- LiHgAl₃Si₃O₁₂ (space group P1̄, no. 2), at 300 kelvin: ML-r2SCAN phonon thermal conductivity of the isotopically pure crystal 3.5 W/(m·K)
- a-SiO₂/(Sn,C)Ox/a-HfO₂ (Sn:C = 75:25 in the interlayer): ML-r2SCAN (remark: a learned potential made the glass; this method failed a lab check; the HfO2 is largely crystalline) Vth shift -0.082 V
- ThCoNiGa₂ (space group P4/nmm, no. 129), (101) surface plane: ML-r2SCAN work function φ 3.30 eV
- Cu₂SnTe₃ (101) (Imm2) on Sc₂O₂S (0001) (P6₃/mmc): ML-r2SCAN+rVV10 with HSE06 band edges (remark: this method failed a lab check) electron injection barrier 1.28 eV
- GeTaO(PO4) (space group P-1): ML-r2SCAN+U and HSE06 high-frequency dielectric constant 3.79
- SiZrAlOx glass (Si:Zr:Al = 57:29:14): ML-r2SCAN+rVV10 (remark: a learned potential made the glass) mass density ρm 3.17 g/cm^3
- Ti3PdO (space group I4/mcm): ML-r2SCAN intrinsic resistivity at 300 K 81 μΩ-cm
- SiP₂O₇ (space group P6₃/m, no. 176), Al_Si defect: ML-HSE06 (remark: further charges may be stable) acceptor ionization energy (-/0) 0.87 eV
- Au₂Se₂ClF (space group C2/c, no. 15): ML-r2SCAN+rVV10 CBM effective mass 0.52 m0
- Au (space group P6₃/mmc, no. 194), dilute solid solution of phosphorus: ML-r2SCAN dissolution energy from the elemental solute 1.33 eV
- AlN (space group P6₃mc, no. 186), Mg_Al defect: ML-r2SCAN with HSE06 band edges (remark: further charges may be stable) acceptor ionization energy (-/0) 0.95 eV
- amorphous Ge23Te28Se36S13: an ML model of a learned potential ρ_mass 4.27 g/cm^3
- Sr6SnGe2O9 (space group Pnnm): ML-r2SCAN predicted bandgap energy 2.08 eV
- Cu2P2O7 (space group Fdd2): ML-r2SCAN shear modulus G 48.1 GPa
- BaMnN3 (space group Cmcm), (021) surface: ML-r2SCAN work function φ 3.14 eV
- ScTiSb (space group I4/mmm, no. 139), migration of the scandium vacancy, path: the easiest: ML-r2SCAN on a learned potential's paths E_mig 1.30 eV
- BSiAlOx glass (B:Si:Al = 41:38:21): ML-r2SCAN (remark: a learned potential made the glass) low-frequency dielectric constant 4.14
- TeCaAg₃ (space group Cmcm, no. 63): ML-r2SCAN bulk modulus B 55 GPa
- MgGa2Cl8 (space group C2/c): ML-r2SCAN+rVV10 formation energy per atom -1.61 eV per atom
- Pt (111)/Sr₂TiO₄ (001) (K2NiF4 structure) stack: ML-r2SCAN+rVV10 with HSE06 band edges electron injection barrier 1.41 eV
- SiAlCaOx glass (Si:Al:Ca = 53:25:22): ML-r2SCAN+rVV10 (remark: a learned potential made the glass) E_form -3.15 eV per atom
- amorphous Si80Mo20 oxide: ML-r2SCAN+rVV10 (remark: a learned potential made the glass) modulus of elasticity in tension 58 GPa
- Y₂MgCu (space group P4/mmm, no. 123): ML-r2SCAN, quasi-harmonic to first order r²SCAN orientation-averaged coefficient of linear thermal expansion at 300 K 13.4 ×10⁻⁶ K⁻¹
- Be₂Ge₂Te₃As₂PN₃ (space group C2, no. 5), V_P defect: ML-DD-RSH-CAM (remark: further charges may be stable) acceptor ionization energy (-/0) 0.33 eV